Estimated by a model fitted to DFT

Formula & System & Theory & Remark & Result \\
\hline
corundum (Al2O3) & Na on Al's site next to interstitial Cl & ML-predicted HSE06 & shallow levels aren't counted & (+1/0) level measured from the valence band maximum 0.92 eV \\
hafnon (HfSiO4) & Mn_Hf substitutional defect and the Y_Si substitutional defect on neighbouring sites & ML-predicted HSE06 & shallow levels aren't counted & ε(-1/-2) referenced to the valence band edge 3.02 eV \\